1. Mo₅ZnSb₂ (space group Pbam): ML-DFT-r2SCAN plasma frequency along the direction where it is highest 3.72 eV
2. Ni₂RuGa₄ (space group I4/mmm): ML-DFT-r2SCAN plasma frequency along the direction where it is highest 5.51 eV
3. Y₂TiPd₄As₄ (space group Pm): ML-DFT-r2SCAN plasma frequency along the direction where it is highest 1.79 eV
4. Y₉AgSn₁₂Pt₆Rh₇ (space group C2/m): ML-DFT-r2SCAN plasma frequency along the direction where it is highest 3.87 eV
5. RhTiMn (space group P4/nmm): ML-DFT-r2SCAN plasma frequency along the direction where it is highest 3.44 eV
6. Sr₂CuSi₃ (space group Fmmm): ML-DFT-r2SCAN plasma frequency along the direction where it is highest 1.92 eV
7. Ba₈In₃Al₂ (space group Cmmm): ML-DFT-r2SCAN plasma frequency along the direction where it is highest 1.95 eV
8. HfNbB₄ (space group P6/mmm): ML-DFT-r2SCAN plasma frequency along the direction where it is highest 7.39 eV
9. Ca₄PtBa₃ (space group P4/mmm): ML-DFT-r2SCAN plasma frequency along the direction where it is highest 2.23 eV
10. Hf₂Ni₃RhSn₄ (space group P-4m2): ML-DFT-r2SCAN plasma frequency along the direction where it is highest 3.44 eV
11. Ta₄CAl (space group C2/c): ML-DFT-r2SCAN plasma frequency along the direction where it is highest 3.55 eV
12. Ca₃CuSn₁₂ (space group P4/mmm): ML-DFT-r2SCAN plasma frequency along the direction where it is highest 5.01 eV